Estimates for ideal, clean interfaces

compound, method, remark, work of separation W_sep [J/m2]
I4/mcm Mo2B(211) on Pm-3m ErMg(100), ML-predicted r²SCAN+rVV10, -, 3.37
TiIr3(100) [Pm-3m]/PdHg(110) [P4/mmm] stack, ML-predicted r²SCAN+rVV10, -, 3.38
Th(110) [Fm-3m]/Cu15Si4(110) [I-43d] stack, ML-predicted r²SCAN+rVV10, -, 3.39
VN(100) [Fm-3m]/SnSb2Te4(0001) [R-3m] stack, ML-predicted r²SCAN+rVV10, this method failed a lab check: work of separation, 0.56
TiGa3(001) [I4/mmm]/BaSe(100) [Fm-3m] stack, ML-predicted r²SCAN+rVV10, this method failed a lab check: work of separation, 0.75
NbAu2(10-10) [P6/mmm]/PdCoO2(01-12) [R-3m] stack, ML-predicted r²SCAN+rVV10, -, 3.92
Ir4Si5(100) [P21/m]/LaPb3(111) [Pm-3m] stack, ML-predicted r²SCAN+rVV10, -, 1.78
Nb5Si3(100) [I4/mcm]/Au(111) [Fm-3m] stack, ML-predicted r²SCAN+rVV10, -, 3.48
Ir4Si5(100) [P21/m]/Ir2Si(001) [Pnma] stack, ML-predicted r²SCAN+rVV10, -, 3.48
Mo3Al2C(100) [P4132]/CdS(11-20) [P63mc] stack, ML-predicted r²SCAN+rVV10, this method failed a lab check: work of separation, 1.74
Fm-3m BaO(100) on Fm-3m CaF2(110), ML-predicted r²SCAN+rVV10, -, 0.53
TbAs(100) [Fm-3m]/PbZrO3(100) [Pbam] stack, ML-predicted r²SCAN+rVV10, this method failed a lab check: work of separation, 0.78
CuAu(101) on a Bi2O3(−101) substrate, ML-predicted r²SCAN+rVV10, this method failed a lab check: a work of adhesion's change between two substrates, 0.86
SrHg(100) [Pm-3m]/ZnIn2Se4(100) [I-4] stack, ML-predicted r²SCAN+rVV10, this method failed a lab check: work of separation, 1.8
P63/mmc MoS2(0001) on I-42d CuInS2(101), ML-predicted r²SCAN+rVV10, -, 0.27
Ca(001) on PbWO4(001) (scheelite structure), ML-predicted r²SCAN+rVV10, this method failed a lab check: a work of adhesion's change between two substrates, 1.47
Im-3m V(111) on R-3m Pt2Te3(0001), ML-predicted r²SCAN+rVV10, -, 2.94
Ba3TiS5(001) [I4/mcm]/InP(100) [F-43m] stack, ML-predicted r²SCAN+rVV10, -, 1.28
Pt2Ge(11-21) [P-62m]/BaF2(111) [Fm-3m] stack, ML-predicted r²SCAN+rVV10, this method failed a lab check: work of separation, 0.55
DyH2(111) [Fm-3m]/NbB2(0001) [P6/mmm] stack, ML-predicted r²SCAN+rVV10, -, 3.34
Sr(111) on a VC(001) substrate, ML-predicted r²SCAN+rVV10, "this method has passed no lab check, and failed one on pairs that react", 1.65
Fe3Al(100) [Fm-3m]/Hf3Al3C5(0001) [P63/mmc] stack, ML-predicted r²SCAN+rVV10, -, 3.34
In(001) [I4/mmm]/TlInSe2(110) [I4/mcm] stack, ML-predicted r²SCAN+rVV10, this method failed a lab check: work of separation, 0.68
LuMg(100) [Pm-3m]/YPt3(100) [Pm-3m] stack, ML-predicted r²SCAN+rVV10, -, 5.05